Surrogate-model predictions

ML-estimated r²SCAN+rVV10 run on R-3 Mo3Te4(10-11) on Fd-3m Bi2Ir2O7(100) finished: work of separation = 1.11 J/m^2
ML-estimated r²SCAN+rVV10 run on P4/mbm Hf3Si2(100) on F-43m CuCl(110) (remark: this method failed a lab check: work of separation) finished: work of separation = 2.53 J/m^2
ML-estimated r²SCAN+rVV10 run on Sc(0001)/AlF3(01−12) interface (remark: this method failed a lab check: a work of adhesion's change between two substrates) finished: work of separation = 1.39 J/m^2
ML-estimated r²SCAN+rVV10 run on film of YCuO2(11-20) on Ge(110) finished: work of separation = 1.04 J/m^2
ML-estimated r²SCAN+rVV10 run on Fm-3m BaF2(110) on P21/c LaTaO4(001) finished: work of separation = 0.89 J/m^2
ML-estimated r²SCAN+rVV10 run on film of CuAl2(110) on rhombohedral Ga2O3(0001) (remark: this method failed a lab check: work of separation) finished: work of separation = 2.72 J/m^2
ML-estimated r²SCAN+rVV10 run on film of BaTiF6(11-20) on Al4CO4(010) finished: work of separation = 0.74 J/m^2
ML-estimated r²SCAN+rVV10 run on R-3m Bi2Te3(0001) on P-3m1 Er2O2Se(0001) finished: work of separation = 0.29 J/m^2
ML-estimated r²SCAN+rVV10 run on P63/mcm Hf5Si3(10-10) on P63/mmc Cd(0001) finished: work of separation = 2.63 J/m^2
ML-estimated r²SCAN+rVV10 run on film of ZrB2(0001) on Co2FeAl(100) finished: work of separation = 5.27 J/m^2
ML-estimated r²SCAN+rVV10 run on film of Zr3AlN(001) on Nb3Te(111) finished: work of separation = 3.12 J/m^2
ML-estimated r²SCAN+rVV10 run on film of FeSn(10-10) on WSe2(0001) (remark: this method failed a lab check: work of separation) finished: work of separation = 0.4 J/m^2
ML-estimated r²SCAN+rVV10 run on film of SrO(100) on triclinic HfZrO4(001) [baddeleyite (001)] finished: work of separation = 1.59 J/m^2
ML-estimated r²SCAN+rVV10 run on film of La3TaO7(110) on ε-GaSe(0001) finished: work of separation = 0.31 J/m^2
ML-estimated r²SCAN+rVV10 run on film of RbErS2(0001) on MgBe2N2(0001) finished: work of separation = 0.19 J/m^2
ML-estimated r²SCAN+rVV10 run on film of Os(0001) on Nb3Au(111) finished: work of separation = 5.1 J/m^2
ML-estimated r²SCAN+rVV10 run on film of PaN(111) on TbHg(100) finished: work of separation = 2.99 J/m^2
ML-estimated r²SCAN+rVV10 run on film of VTc(110) on LaNi2(100) finished: work of separation = 3.62 J/m^2
ML-estimated r²SCAN+rVV10 run on film of TiSi(210) on Rb2TeCl6(100) (remark: this method failed a lab check: work of separation) finished: work of separation = 0.4 J/m^2
ML-estimated r²SCAN+rVV10 run on Pb(001) on CaCO3(10−14) (calcite structure) (remark: this method failed a lab check: a work of adhesion's change between two substrates) finished: work of separation = 0.33 J/m^2
ML-estimated r²SCAN+rVV10 run on film of Nb21S8(110) on RbHoSe2(10-14) (remark: this method failed a lab check: work of separation) finished: work of separation = 1.41 J/m^2
ML-estimated r²SCAN+rVV10 run on P-3m1 Ag2F(10-10) on Pm-3m FeRh(100) finished: work of separation = 3.22 J/m^2
ML-estimated r²SCAN+rVV10 run on film of SrMg(110) on A15 W(110) finished: work of separation = 2.49 J/m^2
ML-estimated r²SCAN+rVV10 run on Pm-3m FeCo(110) on P-3m1 PdTe2(0001) finished: work of separation = 2.17 J/m^2
ML-estimated r²SCAN+rVV10 run on film of KBr(110) on Bi2In4S9(001) finished: work of separation = 0.37 J/m^2
ML-estimated r²SCAN+rVV10 run on film of ZrS(001) on As2Te3(001) (remark: this method failed a lab check: work of separation) finished: work of separation = 0.6 J/m^2
ML-estimated r²SCAN+rVV10 run on film of MnF2(110) on SrTe(100) finished: work of separation = 0.64 J/m^2
ML-estimated r²SCAN+rVV10 run on film of LuPd(110) on TiAl(101) finished: work of separation = 2.68 J/m^2
ML-estimated r²SCAN+rVV10 run on film of Nb3Si(110) on AgCoO2(0001) (remark: this method failed a lab check: work of separation) finished: work of separation = 2.77 J/m^2
ML-estimated r²SCAN+rVV10 run on film of Ti(10-11) on NbC(100) finished: work of separation = 3.72 J/m^2
ML-estimated r²SCAN+rVV10 run on film of RbTmS2(10-14) on LaYO3(001) finished: work of separation = 1.02 J/m^2
ML-estimated r²SCAN+rVV10 run on Pt(001) on NaTaO3(010) (orthorhombic perovskite structure) (remark: this method failed a lab check: a work of adhesion's change between two substrates) finished: work of separation = 0.98 J/m^2